A fitted model's guesses for materials that may not exist (not simulated directly):

Task: estimate the ML-r2SCAN result for trigonal Ba3Nd2MoO9 (space group P-3m1).
Answer: TD 386 K

Q: What does ML-r2SCAN give for rhombohedral MgNiAu2Al4 (space group R-3m)?
A: The energy by which FM order is favored over the best competing order is 0 meV per magnetic atom.

Task: estimate the ML-r2SCAN result for orthorhombic Y2FeV4B4 (space group Fmmm).
Answer: cohesive energy Ec including the spin-orbit interaction 5.51 eV atom⁻¹

Task: estimate the ML-r2SCAN result for hexagonal TaCoRh (space group P6_3/mmc).
Answer: Young's modulus (Y) 266 GPa

Q: What does ML-r2SCAN give for orthorhombic K2NaFe3O6 (space group Cmc2_1)?
A: The magnetization is 0.000 T.

Q: What does ML-r2SCAN+rVV10 shifted to the HSE06 gap give for SrFe5O9 (space group P1)?
A: The absorption threshold for vertical transitions at α = 1 μm⁻¹ is 1.76 eV.

Task: estimate the ML-r2SCAN result for CaRhIrO6 (space group P312).
Answer: T_MFA 462 K

Q: What does ML-r2SCAN+rVV10 give for trigonal Li3GaSi3 (space group P-3m1)?
A: The ρ_calc is 2.51 g/cm3.